formula; functional; remark; E_form [eV per atom]
amorphous 41.8Bi2O3-58.2GeO2 (mol%); ML-r²SCAN+rVV10; a learned potential made the glass; -1.51
amorphous 49.3Sc2O3-35.8SiO2-14.9HfO2 (mol%); ML-r²SCAN+rVV10; a learned potential made the glass; -3.57
amorphous 74ZnO-18WO3-8SiO2 (mol%); ML-r²SCAN+rVV10; a learned potential made the glass; -1.91
amorphous 46.9Ta2O5-37.5ZnO-9.4La2O3-6.2SnO2 (mol%); ML-r²SCAN+rVV10; a learned potential made the glass; -2.87